Estimated by a model fitted to DFT

* alpha-Al2O3 [R-3c], vacancy of Al next to interstitial Be: ML-estimated hybrid DFT (HSE06) complex binding energy (energy released on pairing) for (Vac_Al-Beᵢ)³⁻ from Vac_Al³⁻ + Beᵢ⁰ 0.81 eV